KCr3O6 in P6_3/m, (0001) surface plane by ML-RPBE -> adsorption energy of O by RPBE 2.83 eV
BeSnAs2 in I-42d, As vacancy by ML-DD-RSH-CAM (remark: further charges may be stable) -> transition level above valence band (+1/0) 0.40 eV
I4/mcm CuAl2(211) on F-43m CdS(110), fit 2 by ML-r²SCAN+rVV10 with HSE06 band edges (remark: this method failed a lab check) -> electron barrier 0.05 eV
SnGeTeO6 in P312 by an ML model of an optimally tuned hybrid with spin-orbit coupling -> predicted band gap 2.83 eV
S57Sb16Te27 glass by ML-r²SCAN+D3 (remark: a learned potential made the glass) -> formation energy 0.00 eV/atom
OsP2 in Pnnm, (120) surface plane by ML-r2SCAN -> surface energy 2.09 J/m²
Bi (0001)/monolayer Bi2Se3 by ML-r²SCAN+rVV10 with HSE06 band edges (remark: this method failed a lab check) -> electron barrier -0.77 eV
Na2ZnGeO4 in Pc by ML-r2SCAN -> predicted band gap 3.31 eV
LiAg2C2 in P-3m1 by ML-PBEsol -> shear modulus 38.8 GPa
KTiCr2Fe2P7 in Cmmm by ML-r2SCAN -> predicted band gap 0.00 eV
Ca2CdP2 in I4/mmm, (110) surface plane by an ML model of the study of adsorption in HSE06 (starting from r²SCAN's structures) -> adsorption energy of O by HSE06 0.19 eV
AlP/Zn0.8125Cd0.1875S on Ge0.9Sn0.1(001) by ML-HSE06 + spin-orbit coupling (remark: this method failed a lab check) -> electron barrier from the first layer into the second 0.15 eV
Ga (010) on a TiSi-ended Ti5Si3 (0001) substrate by ML-r²SCAN+rVV10 (remark: this method failed a lab check) -> work of separation 2.46 J/m²
P63/mmc WSe2(0001) on Fm-3m HfO2(111) by ML-r²SCAN+rVV10 with HSE06 band edges -> valence offset (film less substrate) 2.72 eV
Sc6Al2N in Fm-3m, (211) surface by ML-r2SCAN -> work function 3.36 eV
Ac2HfS5 in Pnma by ML-r2SCAN -> bulk modulus 75 GPa
amorphous Si23Se58S19 by ML-r²SCAN+rVV10 (remark: a learned potential made the glass) -> formation energy -0.31 eV/atom
LaZr2 in I4_1/amd, Zr–La antisite pair, charge: 0 by ML-r2SCAN -> energy to exchange two nearby atoms 0.46 eV
Mg0.77B0.23OxNy glass (N/(N+O) = 0.67) by ML-r2SCAN (remark: a learned potential made the glass) -> static dielectric constant 10.1
Pd5Te2 in I4/mmm by ML-rev-vdW-DF2 -> predicted band gap 0.00 eV
Zr15IrO32 in P1, neutral O vacancy (VO), O-rich limit by ML-r2SCAN -> defect formation energy 3.35 eV
Ti4C in R3m, (01-18) surface plane by ML-r2SCAN -> work function 3.75 eV
Ag8Mg16SbGa7Te32 in I-42m, (001) surface by ML-r2SCAN -> surface energy 0.45 J/m²
Cs3ReO5 in Cmcm by ML-r2SCAN -> hole mass 16.4 m_e
ScSnTaO6 in P4_2nm, T = 300 K by ML-r2SCAN -> isotopically pure lattice thermal conductivity 14.5 W/(m K)
BiHf2F11 in Ibam by ML-r2SCAN -> energy of formation -3.58 eV per atom
LaScO3 in Pnma, (010) surface plane by ML-r2SCAN -> surface energy 1.44 J/m²
Ga2B3 in P-1 by ML-r2SCAN -> predicted band gap 0.00 eV
Si0.7Ta0.19Mg0.11O1.985 glass by ML-r2SCAN (remark: a learned potential made the glass) -> predicted gap with tail states 3.84 eV
ordered Ga1.75Al0.25O3 in P-1, Mg-for-Ga substitution (MgGa) by ML-HSE06 (remark: further charges may be stable) -> transition level above valence band (+1/0) 0.21 eV
Fm-3m NaF(100) on Imm2 SrSi6N8(100) by ML-r²SCAN+rVV10 with HSE06 band edges -> valence offset (film less substrate) -4.05 eV
monolayer PdSe2 on Os(10-10) by ML-r²SCAN+rVV10 -> unrelaxed work of separation 4.60 J/m²